Estimates, from a fitted model

Columns: ML-estimated dielectric constant; ML-estimated volume per atom [Å³]; ML-estimated heat of formation [eV/atom]
O5 Si1 Sn1 Sr1 = 14.5, 12.93, -2.9
ZnHfO3 = 20.2, 11.45, -3.0
Er1 O3 Sc1 = 23.4, 12.17, -3.9
Ge2 In1 Li1 O6 = 8.7, 11.93, -2.0
O14 Ta5 Tm1 = 37.2, 12.19, -3.2
Ba2Ca0.9Cu2.033Zn0.107O8Tl1.96 = 19.6, 14.56, -1.8
K1 O8 Sm1 W2 (C2/c) = 12.4, 13.54, -2.7
Cr1 Er1 In1 O14 Si4 Yb1 = 8.7, 12.07, -3.1
Al1 Ca3 Nb3 O12 = 26.4, 12.59, -3.2
Bi1 Cl4 Li1 O12 S4 (P2_1/c) = 9.3, 17.13, -1.4
Ba1 Ge3 O9 Pb1 = 9.9, 15.03, -2.0
K3P0.7Pt0.3 = 9.8, 40.4, -0.31
Ag1 P3 = 12.2, 19.82, -0.07
Ba2O3 = 17.4, 18.45, -2.5
B3 Ba4 O10 Pr1 = 12.3, 15.57, -3.2
SrCa3Sb2O9 = 13.1, 13.52, -2.7